Machine-learning estimates, not calculations

Calculations on TeO2(101) [P41212]/ScAlO3(110) [Pnma] with ML-r2SCAN+rVV10 yield a work of separation of 1.6 J/m².
Calculations on HfB2(10-11) [P6/mmm]/ZrO2(100) [P42/nmc] with ML-r2SCAN+rVV10 (remark: this method failed a lab check: work of separation) yield a work of separation of 1.98 J/m².
Calculations on TiN(100) [Fm-3m]/HfIr3(110) [Pm-3m] with ML-r2SCAN+rVV10 yield a work of separation of 3.12 J/m².
Calculations on AlB2(0001) [P6/mmm]/MgMoN2(0001) [P63/mmc] with ML-r2SCAN+rVV10 (remark: this method failed a lab check: work of separation) yield a work of separation of 2.58 J/m².
Calculations on the interface between Ce(111) and orthorhombic perovskite-type LaScO3(010) with ML-r2SCAN+rVV10 (remark: this method failed a lab check: a work of adhesion's change between two substrates) yield a work of separation of 2 J/m².
Calculations on P63/mmc Ru(0001) on P4/nmm SrHBr(001) with ML-r2SCAN+rVV10 (remark: this method failed a lab check: work of separation) yield a work of separation of 0.56 J/m².
Calculations on F-43m AlP(110) on I-42d ZnGeP2(110) with ML-r2SCAN+rVV10 yield a work of separation of 2.18 J/m².
Calculations on the interface between Sc(0001) and matlockite-type BiOCl(001) with ML-r2SCAN+rVV10 (remark: this method failed a lab check: a work of adhesion's change between two substrates) yield a work of separation of 1.69 J/m².
With ML-r2SCAN+rVV10, we obtain for BiCuS2(100) [Pnma]/MoO3(100) [Pnma] a work of separation of 0.45 J/m².
Calculations on LuS(100) [Fm-3m]/Ca4Al6O13(100) [I-43m] with ML-r2SCAN+rVV10 (remark: this method failed a lab check: work of separation) yield a work of separation of 1.35 J/m².
Calculations on Pm-3m VTc(110) on P63/mmc Ta2GaC(0001) with ML-r2SCAN+rVV10 yield a work of separation of 5.86 J/m².
Calculations on F-43m NiMnSb(111) on R-3 Mo3Te4(01-12) with ML-r2SCAN+rVV10 yield a work of separation of 1.49 J/m².